Estimates for ideal, clean interfaces

Calculations on SrPd2(100) (Fd-3m) with a W2B(001) (I4/mcm) overlayer with ML-r2SCAN+rVV10 yield a work of separation W_sep of 3.57 J/m^2.
Calculations on ZrTe(11-20) (P-6m2) with a PtSe2(0001) (P-3m1) overlayer with ML-r2SCAN+rVV10 yield a work of separation W_sep of 1.04 J/m^2.
With ML-r2SCAN+rVV10, we obtain for Os(0001) in contact with CoSi(001) (FeSi structure) (remark: this method has passed no lab check, and failed one on pairs that react) a work of separation W_sep of 4.27 J/m^2.
With ML-r2SCAN+rVV10, we obtain for Mo3Al2C(100) (P4_132) with a VP(10-10) (P6_3/mmc) overlayer a work of separation W_sep of 3.41 J/m^2.